Read every value below as a machine-learned estimate of what the stated method would give, not as a calculation or measurement. Some random noise has been added.

As for ZrO2(111) (baddeleyite structure) coated with In(101), with F at 8.1 atoms per nm² at the boundary (remark: not checked against measurements), the separation energy per unit area (after relaxation, impurity kept on the side that minimizes the energy) with estimated r2SCAN comes out at 1.3 J/m².
Density functional theory with estimated r2SCAN+rVV10 puts the relaxed interfacial work of separation for a layer of Pd(111) on a substrate of ZrO2(101) (tetragonal zirconia structure) with 8.8 B atoms per square nanometre sandwiched between them (remark: this method failed a lab check: a work of adhesion's change between two substrates) at about 1.0 J/m2.
The binding energy (cost of moving the two defects far apart, all species neutral) obtained with estimated HSE06 for the nearest-neighbour pair of C occupying one Ge site and substitutional Ru on the Ge site in germanium is about 0.8 eV.
The estimated r2SCAN interfacial work of separation (both surfaces relaxed, impurity retained by the one that binds it more strongly) for Pt(001) deposited over Si at a dose of 2.3e14 cm^-2 on Re-ended rhenium diboride-type ReB2(0001) (remark: not checked against measurements) is about 4.9 J/m2.
